A fitted model's guesses for possibly hypothetical materials (not simulated directly):

ML-r2SCAN+U run on C3F2O3Os (P31) finished: Debye temperature = 165 K
ML-r²SCAN run on Ag3PoSc3Se8 (R-3m) finished: Debye temperature = 202 K